The numbers that follow are not calculations or measurements: all are machine-learned estimates of what the specified method would give. Some random noise has been added.

Method: ML-predicted HSE06; property: binding energy; structure: the W_i defect immediately neighbouring Cr at an interstitial site in Si (remark: all defects neutral); value: 1.1 eV.
For Si (Fd-3m) containing an extra F atom between lattice sites and a substitutional Hf atom as nearest neighbours, the binding energy (drop in energy from two distant neutral defects to one neutral pair) at the ML-predicted HSE06 level of theory is 1.3 eV.
Here the cumulative binding energy for a vacancy whose nearest neighbours include one C and one S in Si (remark: all defects neutral) is given by ML-predicted HSE06 as 3.6 eV.
We report the ML-predicted HSE06 defect binding energy (pair and separate parts all uncharged, positive means bound) for W occupying one Ge site and interstitial Cr in adjacent positions in the SiGe, ordered as zinc blende (the real alloy is random) lattice as 2.0 eV.
In the ML-predicted HSE06 description of germanium containing an interstitial N atom attached to a cluster of three B substituted next to a vacancy, the interstitial trapping energy (energy before capture minus energy after, neutral charge states throughout) is 4.1 eV.
With exchange and correlation described by ML-predicted HSE06, the defect-pair binding energy for substitutional Na directly beside O occupying one Ge site in Ge (Fd-3m) (remark: all defects neutral) is about 2.84 eV.
